Approximate values: calculated results with some random noise added.

Entry for vacancy-mediated Zn diffusion on the Al sublattice in Al: approximate r2SCAN diffusion activation energy = 1.7 eV.
We report the approximate r2SCAN diffusion activation energy for vacancy-mediated Cu diffusion on the Rh sublattice in Rh as 3.61 eV.
The approximate r2SCAN diffusion activation energy for vacancy-mediated In diffusion on the Al sublattice in Al is 1.5 eV.
The approximate r2SCAN diffusion activation energy for vacancy-mediated Au diffusion on the Ni sublattice in Ni is about 2.4 eV.
Result for vacancy-mediated Sn diffusion on the Ti sublattice in hcp Ti, approximate r2SCAN level, diffusion activation energy: about 2.77 eV.
Evaluating the diffusion activation energy for vacancy-mediated vanadium diffusion on the Cu sublattice in Cu with approximate r2SCAN gives 1.76 eV.
In the case of vacancy-mediated Pd diffusion on the Co sublattice in hcp Co, the diffusion activation energy from approximate r2SCAN is 2.9 eV.
